# A fitted model's guesses (not first-principles results)

LaSi on Ge(110); ML-r2SCAN meta-GGA; interfacial energy: -0.4 J/m2
ErSb on top of AlSb(001); ML-r2SCAN meta-GGA; interfacial energy: 0.7 J/m2
ZrC on top of GaN(000-1); ML-r2SCAN meta-GGA; interfacial energy: -0.2 J/m2
TiSi on top of CdSe(000-1); ML-r2SCAN meta-GGA; interfacial energy: 0.2 J/m2
AuZn on top of O-terminated diamond(110); ML-r2SCAN meta-GGA; interfacial energy: 1.2 J/m2
YRh₅ on top of 4H-SiC(0001); ML-r2SCAN meta-GGA; interfacial energy: -0.5 J/m2
Sc on top of CdSe(10-10); ML-r2SCAN meta-GGA; interfacial energy: -2.3 J/m2
YSe on O-terminated diamond(001); ML-r2SCAN meta-GGA; interfacial energy: -5.2 J/m2
Y₅Ge₃ on top of GaP(001); ML-r2SCAN meta-GGA; interfacial energy: -0.7 J/m2
TiC on top of SiGe(110); ML-r2SCAN meta-GGA; interfacial energy: 0.8 J/m2
YPt₂ on top of 4H-SiC(0001); ML-r2SCAN meta-GGA; interfacial energy: 1.2 J/m2
PtIn₂ on top of ZnS(001); ML-r2SCAN meta-GGA; interfacial energy: 1.0 J/m2